Cu2O(SeO3) (space group C2/m, No. 12)
functional: ML-r2SCAN+U
predicted band gap: 1.5 eV

MgZnNi4O8 (space group C2/m, No. 12)
functional: ML-HSE06
high-frequency relative permittivity: 5.5

Re (space group P63/mmc, No. 194), dilute Cu impurity
functional: ML-r2SCAN
enthalpy of solution from the pure element: 0.7 eV

EuClBr (space group Pnma, No. 62)
functional: ML-r2SCAN+rVV10 and HSE06
high-frequency relative permittivity: 3.7

Si0.67B0.2P0.13Ox glass
functional: ML-r2SCAN+rVV10
remark: a learned potential made the glass
mass density (ρ): 2.2 g cm⁻³

MgB2 on AlGaN2(000-1)
functional: ML-r2SCAN with HSE06 band edges
remark: this method failed a lab check
n-type Schottky barrier: 1.1 eV

LiVB3 (space group R-3m, No. 166)
functional: ML-r2SCAN
ωp: 2.9 eV

Ba7Ge8Se10S15 (space group Imm2, No. 44)
functional: ML-r2SCAN
mean κ_lat at 300 K with no phonon–isotope scattering (r2SCAN phonon BTE): 0.5 W m-1 K-1

Nb(SO4)2·2H2O (space group P-1, No. 2)
functional: ML-r2SCAN+U+rVV10
hole effective mass: 11 mₑ

CaSr3Te4 (space group Pm-3m, No. 221)
functional: ML-HSE06
predicted band gap: 2.4 eV

Ag(001)/wolframite-structured InTaO4(010)
functional: ML-r2SCAN+rVV10 with HSE06 band edges
n-type Schottky barrier: 2.1 eV

Dy2InSe (space group P63/mmc, No. 194)
functional: ML-r2SCAN
ωp: 3.4 eV

NdMn2O5 (space group P63/m, No. 176), (11-20) facet, from the bulk band edges
functional: ML-HSE06
remark: 4f levels left out
valence band maximum below the vacuum level: 6.7 eV

Ag3PtF7 (space group Cm)
functional: ML-r2SCAN
electron effective mass: 0.9 mₑ

H2Pb3IBrCl2O3 (space group P21/c), N on O's site, in the growth that favours it most
functional: ML-r2SCAN+rVV10 with HSE06 band edges
remark: further charges may be stable
defect formation energy E^f for a mid-gap Fermi level: 2.5 eV

HfPt3/CdSe(0001) interface
functional: ML-r2SCAN
interfacial energy γ: 1.2 J/m2